Surrogate-model predictions

We ran surrogate r2SCAN+rVV10 on Ir(110) (Fm-3m)/Ir3Si(110) (I4/mcm) and found that its work of separation (WoS) is 5.3 J/m2.

We ran surrogate r2SCAN+rVV10 on V(110) on HfSiO4(100) (zircon structure) (remark: this method failed a lab check: a work of adhesion's change between two substrates) and found that its interfacial cleavage energy is 1.7 J/m2.

When GdNbO4(110) (C2/c)/CuRhO2(01-12) (R-3m) is calculated with surrogate r2SCAN+rVV10, the work of separation (WoS) is 1.2 J/m2.

When LuN(100) (Fm-3m)/Sr2TiO4(001) (I4/mmm) is calculated with surrogate r2SCAN+rVV10, the work of separation (WoS) is 0.8 J/m2.

When CoSi(110) (P2_13)/BaS(100) (Fm-3m) is calculated with surrogate r2SCAN+rVV10 (remark: this method failed a lab check: work of separation), the work of separation (WoS) is 0.7 J/m2.

We ran surrogate r2SCAN+rVV10 on TiAl(110) (P4/mmm)/LaAsTe(001) (Pnma) (remark: this method failed a lab check: work of separation) and found that its work of separation (WoS) is 1.5 J/m2.

When Pm-3m ScPt3(110) on P63/mmc Mg(10-11) is calculated with surrogate r2SCAN+rVV10, the work of separation (WoS) is 3.9 J/m2.

When MoB(112) covered by Pb(001) is calculated with surrogate r2SCAN+rVV10 (remark: this method has passed no lab check, and failed one on pairs that react), the interfacial cleavage energy is 1.7 J/m2.